{"compound": "monoclinic Au2Ta2Mo", "space_group": "C2/m", "method": "ML-DFT (r2SCAN)", "density of states at the Fermi energy [per eV per atom]": 0.608}
{"compound": "rhombohedral CaAl3CuNiAu6", "space_group": "R3m", "method": "ML-DFT (r2SCAN)", "density of states at the Fermi energy [per eV per atom]": 0.362}